Output of a DFT surrogate (not calculations).

ML-r²SCAN+rVV10 with HSE06 band edges gives R-3m RbDyS2(10-14) on P3121 Te(10-10) (remark: 4f levels left out) a valence offset (film less substrate) of -1.05 eV.
ML-r2SCAN gives Bi$_{14}$UO$_{24}$ [P1] a static permittivity of 33.0.
ML-r²SCAN+U predicts that Sr2PdCeO6 [C2/m] has a mean electron mass of 5.5 m_e.
ML-r²SCAN+rVV10 with HSE06 band edges predicts that a hexagonal TiB$_2$ (0001)/cubic La$_2$Hf$_2$O$_7$ (110) stack (remark: this method failed a lab check) has an electron barrier of 1.88 eV.
ML-r2SCAN predicts that La3CuSiS7 [P-3m1] (remark: without LO-TO splitting) has a top optical phonon of 539 cm-1.
ML-r2SCAN predicts that crystalline WZr deposited on Al$_2$O$_3$ (remark: a learned potential made the glass; this method failed a lab check) has an effective work function of 3.77 eV.
ML-r²SCAN+rVV10 gives a B1 LaBi (100)/rhombohedral RbYS$_2$ (11$\bar{2}$0) junction, lattice match 2 (remark: this method failed a lab check) a work of separation of 0.62 J/m².
ML-r²SCAN+rVV10 with HSE06 band edges predicts that CuZn (110)/berlinite-structured GaPO$_4$ (01$\bar{1}$2) has an electron barrier of 2.45 eV.
ML-r²SCAN+rVV10 gives Nb$_{0.56}$B$_{0.39}$Ge$_{0.05}$O$_{2.085}$ glass (remark: a learned potential made the glass) a formation energy of -2.66 eV/atom.
ML-r²SCAN+rVV10 predicts that Ba$_3$BiS(100) surface [Pm$\bar{3}$m] has a surface energy of 0.41 J/m2.
ML-r²SCAN+rVV10 with HSE06 band edges gives 1L-Sb$_2$Te$_3$ contacted by As (0001) (remark: this method failed a lab check) an electron barrier of -0.11 eV.
ML-HSE06 predicts that a Sb-on-Ge substitution (SbGe) in Na$_2$Li$_4$Ge$_3$Se$_9$ [P4bm] (remark: further charges may be stable) has a transition level above valence band (0/-1) of 1.79 eV.